According to ML-r2SCAN+U, MnZnSi2O6 in R3, rhombohedral has a maximum phonon frequency of 1013 cm⁻¹.
At the ML-r2SCAN meta-GGA level, AlPdAu2 in P4/mmm, tetragonal shows a ħω_p (max) of 6.7 eV.
At the ML-r2SCAN shifted to the HSE06 gap level, Ac2SeSF2 in P2_1/m, monoclinic shows a n at 589 nm of 2.2.
At the ML-r2SCAN meta-GGA level, MgMn3Hf7 in P63mc shows a cell volume per atom of 19 Å3/atom.